Nb2WO8 (Cm) | ML-r²SCAN | ε_elec from r2SCAN 4.84
ZrTi2As2O11 (C2) | ML-r2SCAN+U | bulk modulus B 128 GPa
RhTlK2Cl6 (R-3, no. 148), K_Cl | ML-DD-RSH-CAM (remark: further charges may be stable) | (0/-) acceptor level above the valence band 3.12 eV
Ni (Fm-3m), dilute La solute | ML-r²SCAN | impurity solution energy relative to its pure element 2.21 eV
PtSr7Ba4O13 (P2_1/m, no. 11) | ML-r²SCAN | shear modulus μ 46.8 GPa
Bi2La2O7 (P2_1, no. 4) | ML-r²SCAN (remark: without LO-TO splitting) | ω_max(Γ) 599 cm⁻¹
ordered Ba0.5Sr0.5Sc2S4 (Fddd, no. 70), Sc_Ba, optimal growth conditions for forming the defect | ML-r2SCAN+rVV10 with HSE06 band edges (remark: further charges may be stable) | defect formation energy E^f for a mid-gap Fermi level 0.45 eV
GaNa5F8 (P4_332, no. 212) | ML-HSE06 | predicted band gap 8.13 eV
Cu4GeP8 (I41/a), Ge vacancy | ML-HSE06 (remark: further charges may be stable) | (0/-) acceptor level above the valence band 0.74 eV
PtSi on GaN(000-1) | ML-r²SCAN | interfacial energy 1.09 J/m2
amorphous Ti0.6Ga0.4O1.8 on Ge | ML-r2SCAN with hybrid band edges (remark: a learned potential made the glass; this method failed a lab check) | conduction-band offset ΔEc (Ti0.6Ga0.4O1.8 relative to Ge) 1.36 eV
TiAg3TlTe4 (P-43m, no. 215) | ML-HSE06 | predicted band gap 1.92 eV
amorphous SiScTiON (29.1 at.% Si, 8 at.% Sc, 1.1 at.% Ti, 40.1 at.% O and 21.6 at.% N) | ML-r²SCAN (remark: a learned potential made the glass) | formation energy E_f -2.35 eV/atom
amorphous Ge–Sb–Te–Se (36 at.% Ge, 36 at.% Sb, 22 at.% Te and 6 at.% Se) | ML-r2SCAN+rVV10 (remark: a learned potential made the glass) | volumetric mass density 5.69 g/cc
tetragonal barium tritelluride (100)/columbite calcium metaniobate (100) | ML-r2SCAN+rVV10 (remark: this method failed a lab check) | work of separation 0.41 J/m2
strontium stannate/KxAg1−xTaO3 (x = 0.5) interface on CaTiO3(001) | an ML model of a dielectric-dependent hybrid + spin-orbit coupling (remark: this method failed a lab check) | conduction-band offset (K0.5Ag0.5TaO3 minus SrSnO3) -0.51 eV